These calculated values have been blurred a little, so none is exact.

Checked the approximate HSE06 binding energy (positive if they attract) (between neutral defects) for the H_i–V_Ga pair in zinc-blende GaSb (No. 216) and got 1.9 eV.
The approximate PBE0 data give the transition level above valence band (-1/-2) for Ge on Al's site next to Hf on Al's site in α-Al2O3 (R-3c) as 7.54 eV.
The approximate r²SCAN prediction for the segregation energy (from the interior of Ge) of interstitial O at the GaAs/Ge(001) interface (incorporated dose: 1.55x10^14 at/cm2) (remark: a nearly equal site gives another shift) is about -0.1 eV.
Q: What is the approximate r²SCAN with HSE06 band edges electron barrier for a TiGe2/AlN(0001) Schottky junction (remark: this method failed its lab check)? A: 2.47 eV.
The approximate r²SCAN functional places the lowest energy found relative to the nearest pair (charge -2, 4.49 Å apart) for the N_O–In_Hf pair in monoclinic HfO2 at about 0.19 eV.
Using approximate r²SCAN+rVV10 with HSE06 band edges, we find that the conduction offset (film less substrate) for a film of La2Hf2O7(110) on TiNiSn(110) is about 1.96 eV.
For a system consisting of the H_i–C_B pair in h-BN (No. 194), the approximate r²SCAN transition level above valence band (+2/0) is 0.82 eV.
With exchange and correlation described by approximate r²SCAN+rVV10 with HSE06 band edges, the electron barrier for the Ni(111)/TiO2(110) (brookite type) interface is 0.78 eV.
Density functional theory with approximate r²SCAN puts the solute-vacancy binding energy (positive if they attract) for Cu migration by the vacancy mechanism in Ni (Fm-3m, fcc, on Ni's site, paired with a vacancy of Ni) at about 0.03 eV.
For the segregation energy (from the interior of Si0.5Ge0.5) of interstitial Li at the Si0.5Ge0.5/Ge(001) interface (incorporated dose: 1.55x10^14 at/cm2) (remark: the alloy is an ordered stand-in), approximate HSE06 yields 0.07 eV.
